Approximate values from a learned model for possibly hypothetical materials (not calculations):

Task: estimate the ML-HSE06 hybrid DFT result for Fe17CoTePtO24 (space group P4_2nm, No. 102).
Answer: predicted band gap Eg 1.26 eV